Machine-learning estimates, not calculations

Compound; Space group; System; Theory; Remark; Result
zinc-blende GaAs; -; interstitial Cu, q = 0; ML-predicted HSE06; -; hopping barrier for long-range diffusion 0.31 eV
beta-Ga2O3; C2/m; Mo substituting for Ga paired with interstitial Li; estimated HSE06; -; complex binding energy for total charge +1 0.08 eV
bulk hexagonal BN; -; interstitial Co and the La_B substitutional defect side by side; ML-HSE06; shallow levels aren't counted; thermodynamic charge transition level (+1/0) from the valence band 3.71 eV
monoclinic HfO2; -; N on O's site next to interstitial Co; ML-predicted HSE06; -; binding energy of the +7 complex -2.01 eV
Y2O3; -; interstitially diffusing B, q = +3, bixbyite; ML-estimated HSE06; -; long-range migration barrier 2.11 eV
CuAu-type InGaAs2; -; B on Ga's site next to interstitial As, an ordered alloy; ML-HSE06; -; binding energy (positive if they attract) (Fermi level at mid-gap) 0.66 eV
cubic AlAs; -; Ta on Al's site next to interstitial H; surrogate HSE06; -; binding energy (positive if they attract) (Fermi level at the conduction band's bottom) 0.41 eV
beta-Si3N4; -; nearest-neighbor pair of Si substituting for N and a Ga atom occupying a Si site; ML-predicted HSE06; shallow levels aren't counted; 0/-2 charge-state transition energy above the VBM 3.89 eV
zinc-blende SiGe; F-43m; arsenic substituting for silicon next to lanthanum at a germanium site, an ordered alloy; ML-predicted HSE06; -; charge-conserving binding energy for As_Si(+1) + La_Ge(0) → As_Si–La_Ge(+1) 0.57 eV
YOF; -; interstitial Sn [+4], rhombohedral; ML-r2SCAN; -; diffusion barrier 2.73 eV
4H-SiC; -; complex of boron substituting for silicon and a manganese atom at an interstitial site; estimated HSE06; -; pair binding energy for a Fermi level at mid-gap 1.97 eV
Cu2O; Pn-3m; migration of interstitial Zr, cuprite, charge +2; ML-predicted r2SCAN; -; migration barrier 0.74 eV
α-quartz SiO2; P3221; N occupying one O site immediately neighbouring the Fe_i defect; ML-HSE06; -; binding energy (positive if they attract) (between neutral defects) 2.68 eV
TaN; P-6m2; Sn_Ta + V_Ta complex, WC-type; ML-r2SCAN; -; rate-limiting migration barrier 3.5 eV
bulk 2H-WSe2; -; nearest-neighbor pair of a Na_i interstitial and substitutional potassium on the tungsten sublattice; ML-estimated HSE06; shallow levels aren't counted; -2/-3 level, VBM-referenced 1.13 eV
zinc-blende InP; -; chlorine substituting for phosphorus next to rhenium replacing an indium atom; surrogate HSE06; -; binding energy (positive if they attract) (Fermi level at the conduction band's bottom) 0.79 eV